Estimated by a model fitted to DFT

compound  functional  remark  work of separation [J/m²]
ZnSnSb2(100) deposited on KLaS2(10-14)  ML-predicted r²SCAN+rVV10  -  0.3
TiTc(100) deposited on monoclinic HfZrO4(001) [ferroelectric hafnia (100)]  ML-predicted r²SCAN+rVV10  this method failed a lab check: work of separation  2.1
MoSe2(0001) deposited on ε-GaSe(0001)  ML-predicted r²SCAN+rVV10  -  0.3
TmOI(001) deposited on Bi2Ti4O11(100)  ML-predicted r²SCAN+rVV10  -  0.1
Re(0001) deposited on t-HfO2(001)  ML-predicted r²SCAN+rVV10  this method failed a lab check: work of separation  1.4
V(110) on B-ended VB2(0001) (aluminium diboride structure)  ML-predicted r²SCAN+rVV10  this method has passed no lab check, and failed one on pairs that react  6.7
MnPt(110) deposited on LaRh(111)  ML-predicted r²SCAN+rVV10  -  2.8
hexagonal NbN(10-11) deposited on NbIr(101)  ML-predicted r²SCAN+rVV10  -  4
Fm-3m ScB12(111) on Pmmn Ag3Sn(100)  ML-predicted r²SCAN+rVV10  -  2.1
MgTe2(110) deposited on cubic ZrO2(110)  ML-predicted r²SCAN+rVV10  -  1
Fm-3m ScS(100) on P63/mmc Ti(10-10)  ML-predicted r²SCAN+rVV10  -  2.2
ThTe(110) deposited on Nb3Te(110)  ML-predicted r²SCAN+rVV10  -  2.7
Ti(0001) deposited on WB2(10-12)  ML-predicted r²SCAN+rVV10  -  6
Pm-3n V3Sn(100) on Pm-3n V3Ge(111)  ML-predicted r²SCAN+rVV10  -  4.4
TmMg(100) deposited on InPO4(011)  ML-predicted r²SCAN+rVV10  this method failed a lab check: work of separation  3.8
film of Ce(001) on Ti-ended TiB2(0001) (aluminium diboride structure)  ML-predicted r²SCAN+rVV10  this method has passed no lab check, and failed one on pairs that react  3
Cu2ZnGeSe4(101) deposited on monoclinic HfO2(10-1)  ML-predicted r²SCAN+rVV10  -  0.9
β-Co(110) deposited on ScPtSb(110)  ML-predicted r²SCAN+rVV10  this method failed a lab check: work of separation  2.9
Fd-3m ZrMo2(100) on P-3m1 SrMg2As2(0001)  ML-predicted r²SCAN+rVV10  this method failed a lab check: work of separation  2.1
Sr2NI(0001) deposited on CaS(100)  ML-predicted r²SCAN+rVV10  -  0.2
Pd3B(001) deposited on hexagonal YSi2(10-11)  ML-predicted r²SCAN+rVV10  -  2.8
film of Al3Sc(111) on BN(0001) (layered boron nitride structure)  ML-predicted r²SCAN+rVV10  this method failed its lab check  0.3
NdCd(110) deposited on Be(0001)  ML-predicted r²SCAN+rVV10  -  2.2
R-3m Sb2Te3(0001) on R-3m B(10-11)  ML-predicted r²SCAN+rVV10  -  1.6
MoP(10-11) deposited on HfH2(101)  ML-predicted r²SCAN+rVV10  -  3.2
Pt(100) deposited on Co3O4(100)  ML-predicted r²SCAN+rVV10  this method failed a lab check: work of separation  2.5
film of In(101) on MoB(110) (α-MoB structure)  ML-predicted r²SCAN+rVV10  this method has passed no lab check, and failed one on pairs that react  2
TaGe2(0001) deposited on Bi3Se4(0001)  ML-predicted r²SCAN+rVV10  -  1.3
Cmcm TlI(001) on Fm-3m CsF(100)  ML-predicted r²SCAN+rVV10  -  0.3
BaNb7O9(001) deposited on TbMg(100)  ML-predicted r²SCAN+rVV10  -  2.5
Pt2Te3(0001) deposited on VN(100)  ML-predicted r²SCAN+rVV10  -  0.7
ZrSiSe(001) deposited on SrBi2O4(100)  ML-predicted r²SCAN+rVV10  this method failed a lab check: work of separation  0.3